Predictions of a model fitted to DFT for materials that may not exist (not first-principles results)

Sr2NiGe3 [No. 25] by ML-DFT-r2SCAN -> formation energy per atom -0.58 eV per atom